ML-r²SCAN gives the (010) facet of orthorhombic Sm₁₁Rh₄Hg₉ in Cmmm, no. 65 a WF of 3.4 eV.
ML-r²SCAN predicts that the (100) facet of cubic Zr₃PbC in Pm3̄m, no. 221 has a WF of 3.4 eV.